NbAg2Se2 (space group I4/mmm) displays an ML-estimated lattice constant a of 3.427 Å. Meanwhile, the ML-estimated a-axis lattice constant of Pd5Si [P-62m] is 6.121 ångströms. Inset: K4V5CdBrO15 [P4]; ML-estimated lattice constant a = 10.84 Å.